Estimates from a network trained on simulations for known or invented materials (not first-principles results)

With ML-r²SCAN, we obtain for CaPd$_{4}$Al$_{6}$ in P$\bar{6}$m2, hexagonal an unscreened Drude plasma frequency ħω_p of 5.19 eV.
Calculations on Na$_{2}$AuAl$_{3}$Rh$_{4}$ in P$\bar{4}$m2, tetragonal with ML-r²SCAN yield an imaginary part of the dielectric function at 633 nm of 17.2.